Calculated results with some random noise added

Within approximate HSE06, the Si_Hf substitutional defect and the Ti-on-Hf substitution on neighbouring sites in monoclinic HfO2 is found to have a thermodynamic charge transition level (0/-1) from the valence band of 3.74 eV.

Within approximate HSE06, the Se_As-Sn_Ga pair in zinc-blende GaAs in F-43m is found to have a binding energy, neutral complex from neutral partners of 0.59 eV.